Surrogate-model predictions for known or invented materials

| Formula | Symmetry | System | Method | Remark | Result |
|---|---|---|---|---|---|
| O5Pd2 | R-3m | - | ML-GGA-PBEsol | - | resistivity at 300 K 49 μΩ cm |
| Al10PdBa3O20 | C2/m, no. 12 | tungsten incorporated on the barium sublattice (W_{Ba}) | ML-r²SCAN with HSE06 band edges | further charges may be stable | transition level above valence band (+1/0) 2.9 eV |
| In3CrP3NF4 | C2/m, no. 12 | - | ML-r²SCAN+rVV10 | - | predicted band gap 0.0 eV |
| amorphous Hf48Mg34Si18 oxide | - | - | ML-r²SCAN with HSE06's shift | a learned potential made the glass; this method failed a lab check | predicted Tauc gap 5.8 eV |
| GaInTe3 | Cc, no. 9 | vacant tellurium site (Va_{Te}), at the allowed chemical potentials that minimize its formation energy | ML-r²SCAN+rVV10 with HSE06 band edges | further charges may be stable | formation energy with Fermi level in mid gap 1.1 eV |
| Ni7Fe5La(010) surface | Imm2, no. 44 | - | ML-r2SCAN meta-GGA | - | adsorption energy of CO by r2SCAN -2.1 eV |
| BiNiVO5 | P-1 | - | ML-r²SCAN+U | - | hole mass 4 m_e |
| a-Si-Sr-O (cation ratio Si:Sr = 74:26) | - | - | an ML model of a learned potential | - | density 2.9 g/cm³ |
| BN(110) (F-43m) covered by TaMoN(001) (P4/nmm) | - | - | ML-r²SCAN+rVV10 with HSE06 band edges | this method failed a lab check | electron barrier 2.7 eV |
| amorphous Sc52Al28Si20 oxide | - | - | ML-r2SCAN meta-GGA | a learned potential made the glass | formation energy -3.4 eV/atom |
| CsGaTe2 | I4/mcm | temperature: 300 | ML-r²SCAN+rVV10 | - | mean lattice thermal conductivity with one isotope of each element at 300 K by the Boltzmann equation in r2SCAN 1.6 W/(m K) |
| amorphous Ni59Al21Co11B9 | - | - | ML-r2SCAN meta-GGA | a learned potential made the glass | formation energy -0.2 eV/atom |